LaRu2 on 3C-SiC(110) by ML-r2SCAN -> interface energy per unit area 1.17 J m⁻²
film of ZrSi on AlGaN<sub>2</sub>(0001) by ML-r2SCAN -> interface energy per unit area 0.87 J m⁻²